Approximate values: calculated results with some random noise added.

Result for Cl as an interstitial at the interface of Si0.75Ge0.25 on Si(001) (0.84×10¹⁴ per cm²) (remark: the alloy is an ordered stand-in), approximate r2SCAN meta-GGA level, ΔE_seg (bulk Si → interface): -0.07 eV.
Turning to vacancy-mediated Re diffusion on the Nb sublattice in bcc niobium metal, the approximate r2SCAN meta-GGA formation energy of a vacancy amounts to about 2.55 eV.
When a Σ9(221) grain boundary in Cu with C in hole 1 and C in hole 3 and C for its roomy atom is treated with approximate r2SCAN meta-GGA, the segregation energy per defect is -1.29 eV.
For a system consisting of AlP/Al0.25Ga0.75P on Al0.25Ga0.75P(110), the approximate HSE06 + spin-orbit coupling conduction band offset ΔEc (positive if lower in AlP) is about 0.51 eV.
Based on approximate r2SCAN meta-GGA, the segregation energy at the most favourable site for the S impurity in HCP Co at T = 700 K is estimated at -0.66 eV.
